Task: estimate the ML-DFT (r2SCAN) result for the francium strontium thallium arsenide Fr4SrTl3As3 (P-1, triclinic).
Answer: r2SCAN-calculated ε_inf 8.7

Q: What does ML-DFT (r2SCAN) give for a-Al14.3Mg13.9Ta10.4O61.4 (remark: a learned potential made the glass)?
A: The formation energy is -3.01 eV per atom.

Task: estimate the ML-r²SCAN+rVV10 result for the (010) surface plane of lithium indium selenide LiInSe2 (Pmc2_1, orthorhombic).
Answer: E_vac − E_VBM 6.03 eV

Task: estimate the ML-DFT (r2SCAN) result for Ba24Zn16Ir5Pd6Au9 (C2/m, monoclinic).
Answer: predicted VBM–CBM gap 0.00 eV

Q: What does ML-r²SCAN+rVV10 on a learned potential's paths give for S_{i} diffusion in lanthanum sulfide La4S7 (I-42m, tetragonal) (path: the easiest)?
A: The diffusion energy barrier is 0.50 eV.

Q: What does ML-r²SCAN+rVV10 with HSE06 band edges give for W (110) bonded to AlF3 (10−10)?
A: The ΦBn is 3.36 eV.

Q: What does ML-DFT (r2SCAN) give for the magnesium copper telluride MgCuTe (Pnma, orthorhombic)?
A: The predicted VBM–CBM gap is 0.05 eV.

Task: estimate the ML-r²SCAN+rVV10 with HSE06 band edges result for cubic NaCl (110) on top of tetragonal Cu2ZnGeS4 (110), fit 2.
Answer: band offset VBM(NaCl) − VBM(Cu2ZnGeS4) -2.57 eV